crystal; symmetry; theory; remark; result
HoHg(110)/HfSiO₄(100) junction; -; ML-r2SCAN+rVV10; this method failed a lab check; separation work 1.6 J/m^2
tetragonal AlMnGdBr₈; I4̄; ML-r2SCAN+rVV10; -; conduction-band effective mass 30 m_0
amorphous SiN₁.₀₈₃ (ρ = 2.617 g/cm³); -; ML-r²SCAN; a learned potential made the glass; dielectric constant κ (static) 9
NdZr5As7Ir9; P21/m; ML-r²SCAN; 4f levels left out; predicted bandgap 0.0 eV